A fitted model's guesses for known or invented materials (not calculations)

Formula & Space group & Case & Functional & Remark & Result \\
\hline
Sr0.5Ca0.5Hf0.25Sn0.75O3/PbHf0.25Sn0.75O3 on KNbO3(001) & - & - & an ML model of a dielectric-dependent hybrid+SOC & this method failed a lab check & ΔEc (PbHf0.25Sn0.75O3 relative to Sr0.5Ca0.5Hf0.25Sn0.75O3) -0.9 eV \\
cubic Zn2GeO4 & Fd-3m, cubic & - & ML-r2SCAN & - & isotropic average of the lattice thermal conductivity tensor at 300 K without isotopic disorder (phonon Boltzmann equation, r2SCAN meta-GGA) 12 W/(m K) \\
(21-30) hexagonal Ti2Co3Si surface & P6_3/mmc, hexagonal & - & ML-r2SCAN & - & work function Φ 4.2 eV \\
Re dissolved in Cu at 850 K & - & - & ML-r2SCAN & - & free energy of solute segregation to grain boundaries -0.3 eV \\
monoclinic Cs3KLaP8 & C2/m, monoclinic & - & ML-r2SCAN+rVV10 & - & CBM effective mass 1.3 m_0 \\
Sc5SnC2 & Immm & (010) surface & ML-r2SCAN & - & surface energy 1.3 J/m^2 \\
FeZn13/diamond(111) metal-semiconductor junction & - & - & ML-r2SCAN with HSE06 band edges & this method failed a lab check & Schottky barrier to the conduction band 4.3 eV \\
orthorhombic NbNiRuIr & Pmmm, orthorhombic & - & ML-r2SCAN & - & estimated band gap 0.0 eV \\